Estimates for ideal, clean interfaces

ML-predicted r²SCAN+rVV10 predicts that P4/mmm NbIr(101) on Cmcm TiSi2(010) has a work of separation of 4.5 J m⁻².
ML-predicted r²SCAN+rVV10 predicts that the P6̄m2 MoC(101̄0)/C2/m AlNbO₄(001) interface (remark: this method failed a lab check: work of separation) has a work of separation of 0.8 J m⁻².
ML-predicted r²SCAN+rVV10 gives the I4/mmm KAgO(101)/Pnna BiNbO₄(010) interface a work of separation of 0.8 J m⁻².
ML-predicted r²SCAN+rVV10 predicts that P63/m Nb3Se4(11-20) on P63/mmc Be(0001) has a work of separation of 0.8 J m⁻².
ML-predicted r²SCAN+rVV10 predicts that the Fm3̄m La(100)/R3̄c LaCuO₃(011̄2) interface has a work of separation of 7 J m⁻².
ML-predicted r²SCAN+rVV10 predicts that the I4̄ Ni₃P(110)/Cmcm YGe(010) interface has a work of separation of 2.6 J m⁻².
ML-predicted r²SCAN+rVV10 gives the I4/mmm In(101)/R3m RbIO₃(112̄0) interface (remark: this method failed a lab check: work of separation) a work of separation of 0.6 J m⁻².
ML-predicted r²SCAN+rVV10 gives the P6̄m2 TaN(101̄0)/Fd3̄m Ge(100) interface (remark: this method failed a lab check: work of separation) a work of separation of 1.6 J m⁻².
ML-predicted r²SCAN+rVV10 gives the Pnma HfSi(110)/P6₃/mcm Ti₅Si₃(101̄0) interface a work of separation of 4 J m⁻².
ML-predicted r²SCAN+rVV10 predicts that the P6₃/mmc Cd(101̄0)/I4/mmm Pt₂Si(112) interface has a work of separation of 2.4 J m⁻².
ML-predicted r²SCAN+rVV10 predicts that the P6₃/mcm Zr₅Al₃C(0001)/R3̄m Ge₄As₂Te₇(0001) interface (remark: this method failed a lab check: work of separation) has a work of separation of 2.4 J m⁻².
ML-predicted r²SCAN+rVV10 predicts that the R3̄c LaCuO₃(011̄2)/Pnma MoO₃(100) interface (remark: this method failed a lab check: work of separation) has a work of separation of 1 J m⁻².
ML-predicted r²SCAN+rVV10 predicts that the P4/mmm CoPt(001)/R3̄m NiBr₂(0001) interface (remark: this method failed a lab check: work of separation) has a work of separation of 0.4 J m⁻².
ML-predicted r²SCAN+rVV10 predicts that the Pm3̄m ScRh₃(110)/R3̄m Sr₃V₂O₈(011̄2) interface (remark: this method failed a lab check: work of separation) has a work of separation of 1.5 J m⁻².
ML-predicted r²SCAN+rVV10 predicts that Fm-3m ThGe(100) on Fm-3m Xe(111) (remark: this method failed a lab check: work of separation) has a work of separation of 0.2 J m⁻².
ML-predicted r²SCAN+rVV10 gives the P4/mmm CoPt(101)/R3m InSe(0001) interface (remark: this method failed a lab check: work of separation) a work of separation of 0.7 J m⁻².